| Compound | Theory | Remark | Predicted Eg (without band tails) [eV] |
|---|---|---|---|
| a-Sb8Ga26S66 | ML-r2SCAN+D3 | a learned potential made the glass | 1.81 |